This document contains no calculations or measurements, only machine-learned estimates of what each named method would give. Some random noise has been added.

ML-r2SCAN puts the best-site segregation energy for interstitial C at the Ge(110) face beneath a layer of IrSn2 (remark: an idealized interface) at about -1.38 eV.
System: the YPt2 (relaxed from COD 2310882)/Si(110) interface with substitutional Be (remark: an idealized interface); functional: ML-r2SCAN; interface segregation energy: about -2.1 eV.
The ML-r2SCAN result for the bulk-to-interface segregation energy of Ru at an interstitial site placed at the amorphous Y0.6B0.4O1.5-on-Si(001) interface (remark: an idealized interface; a learned potential made the glass) is -0.2 eV.
For reference, the ML-r2SCAN minimum segregation energy (interface minus semiconductor interior, at the most favourable site) for the Cr_i defect at the interface of Er3Si5 on Ge(110) (remark: an idealized interface) is about -3.2 eV.
We consider Cr at an interstitial site located at the SiGe(001)/IrSi boundary (remark: an idealized interface), for which the ML-r2SCAN interface segregation energy is -2.0 eV.
In ML-r2SCAN, the segregation energy per atom (most stable interface position minus a position inside the semiconductor) associated with substitutional Sb on the Si site at the interface of amorphous ZrO1.71N0.19 on SiGe3(001) (remark: an idealized interface; a learned potential made the glass) is about -0.2 eV.
This section concerns Al at a site normally held by Si at the V (bcc)/SiGe(001) interface (remark: an idealized interface), whose segregation energy in ML-r2SCAN is about -1.2 eV.
In the case of the F interstitial at the junction of amorphous Ta0.6Si0.4O2.3 and Si(001) (remark: an idealized interface; a learned potential made the glass), the bulk-to-interface segregation energy from ML-r2SCAN is -1.86 eV.
The segregation energy (negative when the best interface site is more stable than a site inside the semiconductor) obtained with ML-r2SCAN for a single Ni interstitial at the buried interface of La-covered Si(001) (remark: an idealized interface) is about -1.29 eV.
Going by ML-r2SCAN, the energy of segregation (dopant at the optimal interface site minus dopant in the semiconductor) for an interface between ScSi and Ge(110) containing substitutional Al (remark: an idealized interface) should be -0.6 eV.
Density functional theory with ML-r2SCAN puts the interfacial dopant segregation energy for an interface between C49-TiSi2 and Ge(111) containing the Sc interstitial (remark: an idealized interface) at -1.4 eV.
For reference, the ML-r2SCAN minimum segregation energy (interface minus semiconductor interior, at the most favourable site) for interstitial Nb sitting between the V3Pt (relaxed from COD 1538794) film and the Ge(110) surface (remark: an idealized interface) is -2.4 eV.
For an interstitial Fe atom located at the Si(001)/Ga (α-gallium) boundary (remark: an idealized interface), we find the ML-r2SCAN dopant segregation energy (best interface site relative to the semiconductor interior, negative if the interface is preferred) to be -1.8 eV.
For the segregation energy per atom (most stable interface position minus a position inside the semiconductor) for an interface between Ti2Ga3 and Si(111) containing Zn at an interstitial site (remark: an idealized interface), the ML-r2SCAN value is about -2.8 eV.
